README: all listed values are machine-learned estimates of what the stated method would give and should not be cited as calculations or measurements. Some random noise has been added.

Property: pairing energy (isolated neutral defects minus neutral pair, positive if bound); system: a defect pair in silicon with a single Br atom replacing Si next to Pt at a site normally held by Si; ML-estimated HSE06 value: 1.95 eV.
According to ML-estimated HSE06, the defect binding energy (pair and separate parts all uncharged, positive means bound) for the Bi_Sb substitutional defect adjacent to interstitial Co in zinc-blende GaSb equals about 0.54 eV.
We consider a defect pair in SiGe (F-43m) with the Pt_Si substitutional defect next to one In atom in place of a host Si atom, for which the ML-estimated HSE06 neutral-pair binding energy (positive when the pair is more stable than its separate neutral parts) is about 0.1 eV.
Entry for Hf at an interstitial site next to one F atom in place of a host O atom in rutile SnO2: ML-estimated HSE06 neutral-pair binding energy (positive when the pair is more stable than its separate neutral parts) = -0.92 eV.
Based on ML-estimated HSE06, the total binding energy (fully separated minus clustered, neutral charge states throughout) for a vacancy whose nearest neighbours include three Sb and one N in germanium is estimated at 6.0 eV.
Question: For the S-on-Si substitution at the interface that Si(001) forms with BaSi6 (relaxed from COD 8103027) (remark: an idealized interface), what is the energy of segregation (dopant at the optimal interface site minus dopant in the semiconductor) in ML-estimated r2SCAN? Answer: -3.1 eV.
Within the ML-estimated HSE06 approximation, the pairwise binding energy for the Mn_Si substitutional defect adjacent to the Cu-on-Hf substitution in HfSiO4 (I41/amd) (remark: all defects neutral) takes the value 2.1 eV.
According to ML-estimated r2SCAN, the segregation energy (energy change on moving the dopant from inside the semiconductor to its most stable interface site) for the Mo_i defect where ScRh3 meets Si(001) (remark: an idealized interface) equals about -2.8 eV.
ML-estimated r2SCAN predicts the relaxed work of separation (impurity left on the energetically preferred surface) for a film of Sn(100) on TiSi(001) (FeB structure) with S at a coverage of 1.12 ML at the interface (remark: not checked against measurements) to be 0.42 J/m².
The pair dissociation energy (energy needed to split the neutral pair into isolated neutral defects) for Sn substituting for Si adjacent to Nb at a site normally held by Si in SiGe (F-43m), according to ML-estimated HSE06, is about 0.57 eV.
Applied to a defect pair in monoclinic HfO2 with Cu at a site normally held by Hf next to one Si atom in place of a host Hf atom (remark: all defects neutral), ML-estimated HSE06 gives the pairwise binding energy as about 0.7 eV.
[ML-estimated r2SCAN] The relaxed work of separation (cost per unit area of detaching the film, with the impurity on the more favourable face) for the Rh(111)/OsO2(101) (rutile structure) interface with a sheet density of 1.3e15 N atoms per cm² (remark: not checked against measurements) is 0.4 J/m2.
System: Au(001) in contact with lithium niobate-type LiTaO3(10-10) across an interface containing a sheet density of 2.8e14 O atoms per cm² (remark: not checked against measurements); functional: ML-estimated r2SCAN; relaxed film-substrate work of separation: 0.64 J/m2.
